Surrogate-model predictions

When Hf_Be with a neighbouring V_Be carrying total charge -2 in BeO [P63mc] (wurtzite) is calculated with ML-r2SCAN, the energy barrier for diffusion (excluding formation) is 2.49 eV.

When tantalum in place of one zirconium atom beside sulfur replacing an oxygen atom in monoclinic ZrO2 is calculated with ML-HSE06 (remark: shallow levels aren't counted), the energy of the +5/+3 transition above the valence band top is 1.26 eV.

When substitutional molybdenum on the cadmium sublattice beside substitutional magnesium on the cadmium sublattice in zinc-blende CdTe is calculated with surrogate HSE06, the binding energy, neutral complex from neutral partners is 0.05 eV.

When Al on Hf's site next to interstitial Mn in monoclinic HfO2 is calculated with ML-HSE06 (remark: shallow levels aren't counted), the transition level below conduction band (+4/+3) is 4.99 eV.

When tin migration by the vacancy mechanism in SiC [F-43m] (3C, on C's site, paired with a vacancy of C, charge 0) is calculated with ML-estimated r2SCAN, the migration barrier is 6.29 eV.

When C_O + V_O complex in charge state +2 in bixbyite Sc2O3 is calculated with ML-predicted HSE06, the hopping barrier for long-range diffusion is 1.88 eV.

We ran ML-predicted HSE06 on Zn on Si's site next to interstitial Cl in silicon and found that its reaction energy gain for Zn_Si(0) + Cl_i(+1) → Zn_Si–Cl_i(+1) is 1.24 eV.

When a substitutional Cd impurity at the Ga site adjacent to a vanadium interstitial defect in hexagonal gallium nitride is calculated with ML-estimated hybrid DFT (HSE06), the pair binding energy (> 0 is attractive) for Cd_{Ga}^- + vanadium_{i}^2+ ⇌ (Cd_{Ga}-vanadium_{i})^+ is 1.39 eV.

When vanadium hopping between interstitial positions in Cu2O [Pn-3m, #224] (cuprite, net charge +4) is calculated with estimated DFT-r2SCAN, the migration barrier is 0.82 eV.

When mobile interstitial As in the +1 charge state in Ga2O3 [C2/m] (β-phase) is calculated with estimated r2SCAN, the migration barrier is 0.48 eV.

We ran estimated HSE06 on Mn substituting for Al next to the Al vacancy in α-Al2O3 and found that its binding energy, neutral complex from neutral partners is 2.46 eV.

When Lu migration by the interstitial mechanism in La2O3 [P-3m1] (hexagonal, charge +3) is calculated with ML-estimated r2SCAN, the migration barrier is 1.58 eV.